{"compound": "K3Bi2Cl9", "space_group": "No. 146", "method": "ML-r²SCAN+rVV10", "effective mass (holes) [m_e]": 1.53}
{"compound": "Rb2TlIrCl6", "space_group": "No. 164", "method": "ML-r²SCAN+rVV10", "effective mass (holes) [m_e]": 3.8}
{"compound": "Sn2OIF", "space_group": "No. 14", "method": "ML-r2SCAN", "effective mass (holes) [m_e]": 0.92}
{"compound": "BaYCoTeSeS", "space_group": "No. 62", "method": "ML-r²SCAN+rVV10", "effective mass (holes) [m_e]": 1.84}
{"compound": "Zr3H8N2O6Zn", "space_group": "No. 19", "method": "ML-r²SCAN+rVV10", "effective mass (holes) [m_e]": 4.3}
{"compound": "NaLa3GeS3", "space_group": "I4132", "method": "ML-HSE06 with spin-orbit coupling where it matters, averaged at 300 K, over all directions", "average hole effective mass (HSE06) [m_e]": 0.84}
{"compound": "MgSnO2", "space_group": "No. 122", "method": "ML-r2SCAN", "effective mass (holes) [m_e]": 1.56}
{"compound": "MgF2", "space_group": "Fm-3m", "method": "ML-r2SCAN", "effective mass (holes) [m_e]": 3.21}
{"compound": "CdCuBi2O4", "space_group": "C2/c", "method": "ML-r²SCAN+U", "effective mass (holes) [m_e]": 1.79}
{"compound": "Y2PN", "space_group": "P2/c", "method": "ML-r2SCAN", "effective mass (holes) [m_e]": 0.39}
{"compound": "C13H12F3IN2", "space_group": "No. 2", "method": "ML-r²SCAN+rVV10", "effective mass (holes) [m_e]": 8.8}
{"compound": "KScC8O8", "space_group": "No. 124", "method": "ML-r2SCAN", "effective mass (holes) [m_e]": 2.78}
{"compound": "Sr2MgTe3", "space_group": "No. 129", "method": "ML-r2SCAN", "effective mass (holes) [m_e]": 0.77}
{"compound": "In5CuRhAuS10", "space_group": "P213", "method": "ML-r²SCAN+rVV10", "effective mass (holes) [m_e]": 3.3}
{"compound": "C6H13N3O2Se", "space_group": "P-1", "method": "ML-r²SCAN+rVV10", "effective mass (holes) [m_e]": 7.3}
{"compound": "KAlBr4 (potassium tetrabromoaluminate)", "space_group": "No. 14", "method": "ML-r²SCAN+rVV10", "effective mass (holes) [m_e]": 5.0}
{"compound": "Lu2GeCl2", "space_group": "No. 166", "method": "ML-r²SCAN, averaged at 300 K, over all directions", "average effective mass of holes [m_e]": 0.95}
{"compound": "CdPt(AsO4)2", "space_group": "No. 44", "method": "ML-r2SCAN", "effective mass (holes) [m_e]": 2.93}
{"compound": "Te3SeCl7", "space_group": "No. 156", "method": "ML-r²SCAN+U+rVV10", "effective mass (holes) [m_e]": 3.9}
{"compound": "K3CuO2F2", "space_group": "No. 63", "method": "ML-r²SCAN+rVV10", "effective mass (holes) [m_e]": 5.5}
{"compound": "tetragonal lead bismuth niobate", "method": "ML-r2SCAN", "effective mass (holes) [m_e]": 1.22}
{"compound": "Mg2Al2Te2SeS2", "space_group": "No. 164", "method": "ML-r²SCAN+rVV10", "effective mass (holes) [m_e]": 1.35}
{"compound": "CaAcIO6", "space_group": "P-31c", "method": "ML-r2SCAN", "effective mass (holes) [m_e]": 4.6}
{"compound": "CuMgAs2O7", "space_group": "C2", "method": "ML-r2SCAN", "effective mass (holes) [m_e]": 10.7}